Surrogate-model predictions

- hexagonal V₂AlC(0001)/CrB-type NiB(010): ML-predicted r²SCAN+rVV10 work of separation 4.6 J/m²
- body-centered tetragonal In(110)/tetragonal AgTaF₆(001): ML-predicted r²SCAN+rVV10 (remark: this method failed a lab check: work of separation) work of separation 0.7 J/m²
- hexagonal TaSi₂(0001)/cubic CoGa(110): ML-predicted r²SCAN+rVV10 work of separation 3.8 J/m²
- Pm-3m YMg(110) on P63/mmc AuSn(10-11): ML-predicted r²SCAN+rVV10 work of separation 2.4 J/m²
- I-4 Cu2ZnSnS4(100) on R-3m NaN3(01-12): ML-predicted r²SCAN+rVV10 work of separation 0.2 J/m²
- orthorhombic Co₂Si(001)/hexagonal Hf(101̄1): ML-predicted r²SCAN+rVV10 work of separation 4.5 J/m²
- Pnma Cr3C2(001) on Fd-3m Ge(100): ML-predicted r²SCAN+rVV10 (remark: this method failed a lab check: work of separation) work of separation 2.8 J/m²
- 1T-PtTe₂(0001)/trigonal Ta₂C(0001): ML-predicted r²SCAN+rVV10 work of separation 2.2 J/m²